Estimates from a network trained on simulations for materials that may not exist (not calculations)

Calculations on triclinic Na8Fe2Co3P4O21 (P1) with ML-r²SCAN+U yield a m_h* of 13 mₑ.

With ML-DFT-r2SCAN, we obtain for the neutral Zr vacancy in orthorhombic InTi4Zr5 (Immm) (Zr-rich) a ΔE_f of 2.2 eV.

Calculations on orthorhombic GaSbSe3 (Pnma) with ML-DFT-HSE06 yield a predicted energy gap of 1.8 eV.

With ML-r²SCAN+rVV10 with HSE06 band edges, we obtain for copper(001) bonded to calcium fluoride (111) a Schottky barrier height for electrons of 3.7 eV.

Calculations on a substitutional Al impurity at the Hf site in monoclinic HfGe2O6 (C2/c) with ML-r²SCAN with HSE06 band edges (remark: further charges may be stable) yield an ε(0/-) − E_v of 1.7 eV.

With ML-r²SCAN+rVV10, we obtain for the rhombohedral Ca5Na3Se8 (01-12) surface (R-3m) a surface formation energy of 0.5 J/m².

Calculations on trigonal V3Ga2PIr3 (P3) with ML-DFT-r2SCAN yield an intrinsic resistivity at 300 K of 120 micro-ohm cm.

Calculations on R-3m strontium uranate (01-12) contacted by P4/mmm MnIr(101) with ML-r²SCAN+rVV10 with HSE06 band edges (remark: this method failed a lab check) yield a Schottky barrier height for electrons of 0.6 eV.

Calculations on Se on F's site in C8H4F3N (P21/c) with ML-DFT-HSE06 (remark: further charges may be stable) yield an ε(0/-) − E_v of 2.9 eV.

With ML-r²SCAN+rVV10, we obtain for rhombohedral BiMgTe2 (R3) a plasma frequency of 2.8 eV.

With ML-r²SCAN+rVV10, we obtain for amorphous Ga66Ti34 oxynitride with 43% N (remark: a learned potential made the glass) a per-atom formation energy of -1.8 eV atom⁻¹.

Calculations on the In0.75Ga0.25As0.5P0.5/Hg0.3125Zn0.0625Cd0.625S interface, strained to AlAs0.1875Sb0.8125 (001) with ML-HSE06+SOC (remark: this method failed a lab check) yield a conduction band lineup (Hg0.3125Zn0.0625Cd0.625S measured from In0.75Ga0.25As0.5P0.5) of -0.1 eV.

Calculations on amorphous Ni61Al18Fe11Co10 (at.%) with ML-DFT-r2SCAN (remark: a learned potential made the glass; the modulus is about 15% above a fully relaxed glass's) yield an E of 131 GPa.

With ML-DFT-r2SCAN, we obtain for V8Zn2Al (C2/m) a shear modulus of 65 GPa.

With ML-DFT-r2SCAN, we obtain for Mg5Al6Zn2Si7P20 (Cm) a compression modulus of 84 GPa.

Calculations on orthorhombic K4Mg2TiNiAs4 (I222) with ML-DFT-r2SCAN yield an optical dielectric constant calculated with r2SCAN of 7.9.

With ML-DFT-r2SCAN, we obtain for the neutral In vacancy in monoclinic RbBaInP2 (C2/m) (In-rich) a ΔE_f of 2.8 eV.

With ML-DFT-r2SCAN, we obtain for monoclinic CaCu3Pt2 (C2/m) a ΔH_f of -0.4 eV atom⁻¹.

Calculations on triclinic Cs4Fe2S5 (P-1) with ML-DFT-HSE06 yield an optical dielectric constant of 4.0.

With ML-r²SCAN+rVV10, we obtain for monoclinic Mg3NiSi4P8 (C2) a compression modulus of 86 GPa.

With ML-DFT-r2SCAN, we obtain for Y8ThC2N4F6 (Cm) a ΔH_f of -2.6 eV atom⁻¹.

With ML-r²SCAN+rVV10, we obtain for amorphous B74Y22Al4 oxide (remark: a learned potential made the glass) a gravimetric density of 3.0 g/cm^3.

Calculations on a substitutional Ge impurity at the As site in triclinic K3AlAs2 (P-1) with ML-DFT-HSE06 (remark: further charges may be stable) yield an ε(0/-) − E_v of 0.7 eV.

With ML-DFT-r2SCAN, we obtain for triclinic Nb35VCuGe35 (P1) a compression modulus of 166 GPa.

With ML-DFT-r2SCAN, we obtain for the neutral Ti vacancy in monoclinic Ti2Rh3Zn2 (C2/m) (Ti-rich) a ΔE_f of 2.8 eV.

Calculations on Cs3Er2I9 (P63/mmc) with ML-r²SCAN+rVV10 (remark: 4f levels left out) yield a predicted energy gap of 3.1 eV.

With ML-r²SCAN+rVV10 with HSE06 band edges, we obtain for F-43m Li2AgSb(110) on I-42m Ag2BaGeS4(001) a valence band lineup (Li2AgSb measured from Ag2BaGeS4) of 1.7 eV.

With ML-DFT-r2SCAN, we obtain for trigonal ordered Ti2Te3.5Se0.5W (P-3) a compression modulus of 61 GPa.

With ML-r²SCAN+rVV10, we obtain for molybdenum(110) bonded to zinc blende-structured boron nitride (110) (remark: this method failed a lab check) a W_sep of 2.8 J/m².

Calculations on monoclinic LaReO4F2 (P2_1/c) with ML-r²SCAN+rVV10 yield a ΔH_f of -2.9 eV atom⁻¹.

With ML-r²SCAN+rVV10, we obtain for amorphous Si0.59Y0.35Zr0.06O1.03N0.53 (remark: a learned potential made the glass) an E of 121 GPa.

Calculations on migration of the Se vacancy in rhombohedral Y8Ge3PSe4 (R-3m) (path: the easiest) with ML-r²SCAN on a learned potential's paths yield a migration barrier E_m of 2.7 eV.